Estimated by a model fitted to DFT

w-aluminium nitride, Cl_N–Be_Al complex / ML-predicted DFT-HSE06 (remark: shallow levels aren't counted) / (+1/-1) thermodynamic transition level above the valence band edge 5.32 eV
quartz (silicon dioxide) in P3221, Na_i–Na_Si complex / surrogate DFT-HSE06 / E_bind (positive if bound) for neutral defects 7.75 eV
HfZrO4 in Pc, P on O's site next to a vacancy of O, an ordered alloy / ML-DFT-HSE06 (remark: shallow levels aren't counted) / (+7/+5) thermodynamic transition level below the conduction band edge 3.82 eV
2H-molybdenum(IV) sulfide, Nb_Mo–As_S complex / surrogate DFT-HSE06 (remark: shallow levels aren't counted) / (0/-1) thermodynamic transition level above the valence band edge 0.36 eV